Estimates, from a fitted model

Columns: ML-estimated band gap [eV]; ML-estimated rigidity modulus [GPa]; ML-estimated hardness [GPa]; ML-estimated volume per atom [Å³]; ML-estimated Debye temperature θ_D [K]
As6 Bi3 O26 Si1 Tb3 = 3.84 46.5 5.6 13.36 369
Sm2Li2SnS6 = 2.30 27.2 2.8 21.3 282
orthorhombic Ba3 Lu2 P4 S16 (Pbcn, no. 60) = 3.34 16.7 2.4 24.7 236
CuSb0.39Bi0.61S2 = 1.11 25.0 2.1 21.4 238
Sr0.95Ba0.05SeO4 = 4.83 29.0 2.1 14.60 343
SrNb2P2O11 = 3.46 48.9 6.6 13.42 459
B2 Ca6 Cr1 Te12 = 0.77 12.5 1.9 29.8 166
Ce1 Na1 Se3 = 1.58 15.8 1.8 27.2 193
Ag1 O3 Ru1 = 0.48 31.2 4.3 12.20 278
B6 Li5 S6 = 3.03 31.6 4.3 14.49 493
Nb3 O12 Ru4 Tl1 = 0.92 77 10 11.36 441
Se2 Tb1 Tl1 = 1.45 23.5 1.5 28.7 181
Cs2 Ni1 Se8 = 1.18 8.0 1.2 30.6 143
TaTlO3 = 2.57 79 5.2 14.30 340
LiCa0.5Cd0.5AlF6 = 9.05 33.0 3.1 11.33 438
Cs2SnBr2.27Cl3.73 = 3.83 5.7 0.69 32.8 123
Ca0.9Nd1.1CoO4 = 2.02 73 8 12.18 453
monoclinic Bi1 Gd2 K1 S6 (P21, no. 4) = 1.62 23.1 2.0 24.9 223
Cr2TiSe4 = 0.54 38.4 3.7 19.48 277
Te0.85Se0.15 = 0.52 15.4 0.8 32.5 151
Ba0.25Mg0.75S = 3.87 32.5 2.8 22.4 356
Ca1 K2 O12 P4 = 7.65 22.6 3.4 14.84 404
orthorhombic B1 Ce1 Se3 (Pna21, no. 33) = 1.90 22.6 3.2 23.4 230
MnTeSe4 = 1.24 17.0 1.3 25.5 188
Al2 F2 O3 Sn1 = 4.27 52 7.0 11.76 457
Cs1 Na6 O6 Ru1 = 1.23 24.0 3.0 14.90 335
O5 Se4 Tm2 = 3.08 25.4 3.4 17.21 253
LiNb0.32Ta0.68O3 = 4.08 76 8 10.55 499
Li1.34Ag0.66ZnSnS4 = 2.42 18.8 2.4 22.0 281
CrFe(InO3)2 = 1.88 81 11 11.00 494
As0.4P0.6 = 0.21 23.1 3.5 20.6 266
Rb3B5O9 = 6.09 21.0 4.7 13.77 333